These calculated values have been blurred a little, so none is exact.

Checked the approximate r2SCAN+rVV10 with HSE06 band edges conduction offset (film less substrate) for the monoclinic ZrO2 (110)/rhombohedral LiNbO3 (11-20) heterojunction and got 0.6 eV.
In approximate r2SCAN+rVV10 with HSE06 band edges, the conduction offset (film less substrate) associated with the InSe (0001) [P-6m2]/cubic SrZrO3 (100) heterojunction is -3.5 eV.
Within the approximate r2SCAN+rVV10 with HSE06 band edges approximation, the conduction offset (film less substrate) for the orthorhombic BaMgF4 (010)/tetragonal BaSrTi2O6 (100) [perovskite (110)] heterojunction takes the value 2.06 eV.
For a system consisting of the cubic TaRuSb (110)/tetragonal ZrO2 (100) heterojunction, the approximate r2SCAN+rVV10 with HSE06 band edges conduction offset (film less substrate) is about -0.91 eV.
Approximate r2SCAN+rVV10 with HSE06 band edges puts the conduction offset (film less substrate) for Pmc21 AlInN2(110) [wurtzite (10-10)] on P-3m1 Ag2BaS2(10-11) at 0.36 eV.
For the conduction offset (film less substrate) for the orthorhombic Ca2Ge (100)/trigonal ZrSe2 (0001) heterojunction, the approximate r2SCAN+rVV10 with HSE06 band edges value is about 0.20 eV.
System: the tetragonal NdSF (001)/rhombohedral Sr3V2O8 (0001) heterojunction (remark: 4f levels left out); functional: approximate r2SCAN+rVV10 with HSE06 band edges; conduction offset (film less substrate): about -2.22 eV.
The approximate r2SCAN+rVV10 with HSE06 band edges data give the conduction offset (film less substrate) for the monoclinic As2Te3 (100)/hexagonal GaN (10-10) heterojunction as about -1.8 eV.
With approximate r2SCAN+rVV10 with HSE06 band edges, the conduction offset (film less substrate) for the orthorhombic CaBr2 (110)/rhombohedral B (10-11) heterojunction is about 1.5 eV.
The approximate r2SCAN+rVV10 with HSE06 band edges result for the conduction offset (film less substrate) of the orthorhombic CaH2 (100)/cubic YN (100) heterojunction is 2.1 eV.
Note on the SnSe (100) [Pnma]/trigonal Te (10-10) heterojunction: conduction offset (film less substrate) with approximate r2SCAN+rVV10 with HSE06 band edges is about 0.11 eV.
In the approximate r2SCAN+rVV10 with HSE06 band edges description of the cubic K2PtCl6 (111)/trigonal La2O3 (0001) heterojunction, the conduction offset (film less substrate) is about -3.80 eV.
Turning to the orthorhombic DyCl3 (001)/monoclinic AlNbO4 (001) heterojunction (remark: 4f levels left out), the approximate r2SCAN+rVV10 with HSE06 band edges conduction offset (film less substrate) amounts to about -0.7 eV.
